Machine-learning estimates, not calculations

Sc2O3, Sn atom at an interstitial site in the +2 charge state, bixbyite | estimated r2SCAN | kinetic barrier to long-range diffusion 1.67 eV
Al2O3 (space group C2/m), Zr on interstitial sites [0], θ-phase | ML-estimated r2SCAN | rate-limiting migration barrier 1 eV
SiC, Bi_C with a neighbouring V_C [-1], 4H | ML-estimated r2SCAN | migration barrier 5.43 eV
C (space group Fd-3m), As on interstitial sites [-1], diamond-cubic | ML-estimated r2SCAN | kinetic barrier to long-range diffusion 4.53 eV
GaSb (space group F-43m), P migration by the interstitial mechanism, zinc-blende, charge -1 | ML-predicted HSE06 | migration enthalpy 0.89 eV
zinc-blende ZnTe, He_i with charge 0 | surrogate r2SCAN | activation energy for migration 0.59 eV
zinc-blende CdTe, -3 state of Re(Cd) diffusing via V(Cd) | estimated r2SCAN | migration barrier 1.52 eV
MgO, mobile interstitial Fe, q = +3, rock-salt | ML-estimated r2SCAN | energy barrier for diffusion (excluding formation) 0.88 eV
HfO2 (space group Pca21), O-site Te with an adjacent O vacancy with charge -2, polar orthorhombic | estimated HSE06 | migration barrier 3.66 eV
cubic BN, K_i^+1 | ML-predicted r2SCAN | rate-limiting migration barrier 1.78 eV
LiTaO3, interstitial Ru atoms carrying total charge +3, rhombohedral | estimated r2SCAN | energy barrier for diffusion (excluding formation) 2.61 eV
TiO2 (space group I41/amd), F migration by the vacancy mechanism, anatase, on O's site, paired with a vacancy of O, charge +3 | ML-HSE06 | kinetic barrier to long-range diffusion 1.19 eV